Task: estimate the ML-r2SCAN+rVV10 result for KAlBr4 in Pnna (at 300 K).
Answer: C_V 1.19 MJ/(m³ K)

Q: What does ML-r2SCAN give for Zn2PbPd2O8 in C2/m, monoclinic (at T = 300 K)?
A: The C_V is 2.65 MJ/(m³ K).

Task: estimate the ML-r2SCAN result for Dy2O2(CN2) in P-3m1, trigonal (at T = 300 K).
Answer: C_V 2.18 MJ/(m³ K)

Task: estimate the ML-r2SCAN+U result for ZrFeVO6 in P42nm, tetragonal (at T = 300 K).
Answer: C_V 2.92 MJ/(m³ K)

Task: estimate the ML-r2SCAN result for Y2SiO4(PdO3) in P-1, triclinic (at T = 300 K).
Answer: C_V 2.48 MJ/(m³ K)

Q: What does ML-r2SCAN give for CuZn2AlSe4 in I-4, tetragonal (at T = 300 K)?
A: The C_V is 1.74 MJ/(m³ K).

Task: estimate the ML-r2SCAN result for AlBrF4 in P21/c (at 300 K).
Answer: C_V 2.37 MJ/(m³ K)

Task: estimate the ML-r2SCAN result for zinc(II) sulfate in Pbcn, orthorhombic (at T = 300 K).
Answer: C_V 2.50 MJ/(m³ K)